# A fitted model's guesses

At the ML-r²SCAN with HSE06 band edges level, interstitial P in Ca2AlGeP in P21/m (remark: further charges may be stable) shows an acceptor ionization energy (0/1−) of 0.20 eV.
According to ML-r²SCAN+rVV10 with HSE06 band edges, an Al substitutional on Hf in Hf3S8Zr in R-3m, rhombohedral (remark: further charges may be stable) has an acceptor ionization energy (0/1−) of 0.19 eV.
At the ML-r²SCAN+rVV10 with HSE06 band edges level, a Cu substitutional on Cd in CdTe2Zn in Cm, monoclinic (remark: further charges may be stable) shows an acceptor ionization energy (0/1−) of 0.23 eV.
According to ML-DFT-HSE06, a Cu vacancy in AlCu2InS4 in I-4, tetragonal (remark: further charges may be stable) has an acceptor ionization energy (0/1−) of 0.10 eV.
According to ML-DFT-HSE06, a F interstitial in elpasolite F6NaRb2Sm (remark: further charges may be stable; 4f levels left out) has an acceptor ionization energy (0/1−) of 2.11 eV.
At the ML-r²SCAN with HSE06 band edges level, a Cr substitutional on W in O12WY6 in R-3, rhombohedral (remark: further charges may be stable) shows an acceptor ionization energy (0/1−) of 1.71 eV.
According to ML-DFT-HSE06, a C vacancy in C26H38N2 in P-1, triclinic (remark: further charges may be stable) has an acceptor ionization energy (0/1−) of 4.17 eV.
According to ML-DD-RSH-CAM, N vacancy in NaCa(N3)3·H2O in P-1 (remark: further charges may be stable) has an acceptor ionization energy (0/1−) of 6.18 eV.
According to ML-r²SCAN+rVV10 with HSE06 band edges, a Se interstitial in Al2CaSe4 in P4/nbm, tetragonal (remark: further charges may be stable) has an acceptor ionization energy (0/1−) of 2.46 eV.
According to ML-DD-RSH-CAM, a N vacancy in Al2MgN4Si in I-42m, tetragonal (remark: further charges may be stable) has an acceptor ionization energy (0/1−) of 5.14 eV.
At the ML-DD-RSH-CAM level, Nb on Ti's site in Ti3SiO8 in I-42m (remark: further charges may be stable) shows an acceptor ionization energy (0/1−) of 4.80 eV.
According to ML-r²SCAN with HSE06 band edges, a Mg vacancy in Mg3Sb2 in I41/acd, tetragonal (remark: further charges may be stable) has an acceptor ionization energy (0/1−) of 0.22 eV.
According to ML-DFT-HSE06, a Br substitutional on S in Ag3NbS4 in P-43m, cubic (remark: further charges may be stable) has an acceptor ionization energy (0/1−) of 2.11 eV.
At the ML-DD-RSH-CAM level, F vacancy in CaClF in P4/nmm (remark: further charges may be stable) shows an acceptor ionization energy (0/1−) of 7.92 eV.
At the ML-DFT-HSE06 level, a Cr substitutional on Pd in O4PdSi in C2/m, monoclinic (remark: further charges may be stable) shows an acceptor ionization energy (0/1−) of 1.69 eV.
At the ML-DFT-HSE06 level, a P substitutional on Se in AgCsSe4 in P212121, orthorhombic (remark: further charges may be stable) shows an acceptor ionization energy (0/1−) of 1.10 eV.
At the ML-DFT-HSE06 level, a Cl substitutional on O in Na2O2 in P63/mmc, hexagonal (remark: further charges may be stable) shows an acceptor ionization energy (0/1−) of 1.82 eV.
According to ML-r²SCAN with HSE06 band edges, a vanadium substitutional on Ir in CaIrO3 in P2/m, monoclinic (remark: further charges may be stable) has an acceptor ionization energy (0/1−) of 1.11 eV.
According to ML-r²SCAN with HSE06 band edges, a Nb substitutional on Ti in CaO6Sc2Ti in R3, rhombohedral (remark: further charges may be stable) has an acceptor ionization energy (0/1−) of 4.75 eV.
According to ML-DFT-HSE06, a vanadium substitutional on Hf in HfS2 in P63/mmc, hexagonal (remark: further charges may be stable) has an acceptor ionization energy (0/1−) of 0.62 eV.
At the ML-DFT-HSE06 level, a C substitutional on P in As3Be2Ge2P in C2, monoclinic (remark: further charges may be stable) shows an acceptor ionization energy (0/1−) of 0.04 eV.
According to ML-r²SCAN with HSE06 band edges, O on the F site in rhombohedral FOPr (remark: further charges may be stable; 4f levels left out) has an acceptor ionization energy (0/1−) of 1.17 eV.
According to ML-DFT-HSE06, a Te interstitial in FeScTe3 in Cmc21, orthorhombic (remark: further charges may be stable) has an acceptor ionization energy (0/1−) of 0.75 eV.
At the ML-DFT-HSE06 level, H on Se's site in Pd2Se9 in P-1 (remark: further charges may be stable) shows an acceptor ionization energy (0/1−) of 0.68 eV.
According to ML-DD-RSH-CAM, F vacancy in SrAl(BO3)F2 in P-62c (remark: further charges may be stable) has an acceptor ionization energy (0/1−) of 8.30 eV.
According to ML-DFT-HSE06, a Nb substitutional on Zr in orthorhombic O12P2WZr2 (remark: further charges may be stable) has an acceptor ionization energy (0/1−) of 4.64 eV.
According to ML-r²SCAN with HSE06 band edges, an Al substitutional on Zr in zircon (O4SiZr) (remark: further charges may be stable) has an acceptor ionization energy (0/1−) of 1.25 eV.
At the ML-r²SCAN with HSE06 band edges level, Na on the Al site in AlNaO2 in R-3m, rhombohedral (remark: further charges may be stable) shows an acceptor ionization energy (0/1−) of 1.56 eV.
At the ML-DFT-HSE06 level, a Pb substitutional on Bi in Ba2Bi2Mg in Cmc21, orthorhombic (remark: further charges may be stable) shows an acceptor ionization energy (0/1−) of 0.21 eV.
According to ML-DFT-HSE06, Ag vacancy in NaAlAg2Te2Se in I-42d (remark: further charges may be stable) has an acceptor ionization energy (0/1−) of 0.09 eV.
According to ML-r²SCAN+rVV10 with HSE06 band edges, N on O's site in Ca2OTe in P4/nmm (remark: further charges may be stable) has an acceptor ionization energy (0/1−) of 0.88 eV.
According to ML-r²SCAN+rVV10 with HSE06 band edges, Zn on S's site in As2S3 in P21/c (remark: further charges may be stable) has an acceptor ionization energy (0/1−) of 2.02 eV.